Q: What does ML-HSE06 + spin-orbit coupling give for the In0.3125Ga0.6875As0.1875P0.8125/In0.0625Al0.9375P0.625Sb0.375 heterojunction on a (110) AlAs substrate (remark: this method failed a lab check)?
A: The E_v(In0.3125Ga0.6875As0.1875P0.8125) - E_v(In0.0625Al0.9375P0.625Sb0.375) is -0.3 eV.

Task: estimate the ML-PBEsol result for a neutral N vacancy in Cr3GaN (Pm-3m) (N-rich).
Answer: E_form 2.4 eV

Q: What does ML-r²SCAN+rVV10 give for V6Tl2Nb3KO24(010) (No. 13)?
A: The VBM depth below vacuum is 6.9 eV.

Task: estimate the ML-r2SCAN result for ZrCuRbS3(010) (No. 63).
Answer: surface energy γ 0.3 J/m2